Machine-learning estimates, not calculations

At the ML-DFT (r2SCAN) level, Ti interstitial migration in tetragonal zirconia (4+ charge state) shows a migration barrier of 2.45 eV.
At the estimated hybrid DFT (HSE06) level, diffusion of C-site Ti via C vacancies in 4H-silicon carbide (2- charge state) shows a migration barrier of 4.41 eV.
According to ML-predicted DFT (r2SCAN), Y interstitial migration in rutile titanium dioxide (3+ charge state) has a migration barrier of 1.45 eV.
At the surrogate DFT (r2SCAN) level, Si interstitial migration in zinc-blende gallium arsenide (2- charge state) shows a migration barrier of 0.85 eV.